Surrogate-model predictions

compound  functional  remark  result
niobium (100)/Cu2SnTe3 (010) interface  surrogate r2SCAN+rVV10  -  work of separation (WoS) 2.9 J m⁻²
P63/mmc Cr2AlC(0001) on P4/mmm MnPt(001)  surrogate r2SCAN+rVV10  -  work of separation (WoS) 5.1 J m⁻²
trigonal silica (10-10)/magnesium titanate (01-12) interface  surrogate r2SCAN+rVV10  -  work of separation (WoS) 3.8 J m⁻²
magnesium germanium arsenide (100)/SnF3 (111) interface  surrogate r2SCAN+rVV10  -  work of separation (WoS) 1 J m⁻²
CuAu3 (110)/calcium (110) interface  surrogate r2SCAN+rVV10  -  work of separation (WoS) 3.5 J m⁻²
Pm-3m MgAg(100) on R-3 Mo3Te4(10-11)  surrogate r2SCAN+rVV10  -  work of separation (WoS) 1.3 J m⁻²
gold(I) iodide (001)/scandium vanadate (110) interface  surrogate r2SCAN+rVV10  -  work of separation (WoS) 0.3 J m⁻²
Pb2OClF (010)/lithium sulfide (110) interface  surrogate r2SCAN+rVV10  -  work of separation (WoS) 0.6 J m⁻²
molybdenum mononitride (10-10)/cobalt monogermanide (001) interface  surrogate r2SCAN+rVV10  -  work of separation (WoS) 3 J m⁻²
Nb3B4 (101)/magnesium cyanamide (01-12) interface  surrogate r2SCAN+rVV10  this method failed a lab check: work of separation  work of separation (WoS) 1.2 J m⁻²
Pm-3m LuPd(111) on P-3m1 PtSe2(0001)  surrogate r2SCAN+rVV10  -  work of separation (WoS) 2.3 J m⁻²
iron (110) in contact with magnesium fluoride (101)  surrogate r2SCAN+rVV10  this method failed a lab check: a work of adhesion's change between two substrates  interfacial cleavage energy 1 J m⁻²